Rough figures, taken from calculations and perturbed at random.

Checked the approximate hybrid DFT (HSE06) (2-/-) CTL below the CBM for F on O's site next to a vacancy of O in monoclinic HfO2 (P21/c) and got about -0.06 eV.
Applied to a N–Ta defect pair (NO–TaHf) in m-HfO2, approximate hybrid DFT (HSE06) gives the (2-/-) CTL below the CBM as about 0.22 eV.
Checked the approximate hybrid DFT (HSE06) (-/0) CTL below the CBM for an Al–Zn defect pair (AlSn–ZnSn) in tetragonal rutile SnO2 (remark: the host may rearrange around Al_Sn–Zn_Sn(0); the host may rearrange around Al_Sn–Zn_Sn(-1)) and got 2.0 eV.
According to approximate hybrid DFT (HSE06), the (-/0) CTL below the CBM for N vacancy in BN (F-43m) (remark: v_N can rearrange into a lower defect) equals 0.9 eV.
The approximate hybrid DFT (HSE06) result for the donor ionization energy (0/+) of a Be–Mg defect pair (BeGa–MgGa) in β-Ga2O3 (remark: the host may rearrange around Be_Ga–Mg_Ga(+1)) is 3.8 eV.
Within the approximate hybrid DFT (HSE06) approximation, the (2-/-) CTL below the CBM for a Cd–Mg defect pair (CdIn–MgIn) in zincblende InP takes the value 1.17 eV.
Note that the approximate hybrid DFT (HSE06) (2-/-) CTL below the CBM for C on O's site next to C on O's site in monoclinic HfO2 (P21/c) (remark: a level of C_O–C_O may be missing) is 1.41 eV.
The approximate hybrid DFT (HSE06) data give the (-/0) CTL below the CBM for a Mg–N defect pair (MgHf–NO) in polar orthorhombic HfO2 (Pca2_1) (remark: the host may rearrange around Mg_Hf–N_O(0); Mg_Hf–N_O(-1) has rearranged away from the named sites; the host may rearrange around Mg_Hf–N_O(-1)) as about 3.52 eV.
What does approximate hybrid DFT (HSE06) give for the (-/+) CTL below the CBM of a Cl–O defect pair (Cl_O–O_i) in m-ZrO2? about 3.3 eV.
For a Si–Ta defect pair (SiHf–TaHf) in ordered Hf0.5Zr0.5O2 (Pc, chemically ordered alloy) (remark: some electrons of Si_Hf–Ta_Hf(-2) may be the host's own; some electrons of Si_Hf–Ta_Hf(-4) may be the host's own; Si_Hf–Ta_Hf(-4) may not be converged), approximate hybrid DFT (HSE06) gives the (4-/2-) CTL below the CBM as about 0.4 eV.
We consider a Cl–H defect pair (Cl_O–H_i) in monoclinic ZrO2 (P2_1/c), for which the approximate hybrid DFT (HSE06) (0/2+) CTL below the CBM is about 1.28 eV.
This section concerns a La–Y defect pair (LaCa–YCa) in CaF2 (Fm-3m) (remark: the host may rearrange around La_Ca–Y_Ca(-1); the host may rearrange around La_Ca–Y_Ca(-2); at or just beyond a band edge in HSE06), whose (2-/-) CTL below the CBM in approximate hybrid DFT (HSE06) is -0.1 eV.
